# A fitted model's guesses for real and hypothetical materials (not first-principles results)

At the ML-r²SCAN with HSE06 band edges level, TiS on InAs(001) (remark: this method failed a lab check) shows an electron barrier of -0.38 eV.

At the ML-DFT-r2SCAN level, Zn2Sn3O8 in No. 166 shows a shear modulus of 53 GPa.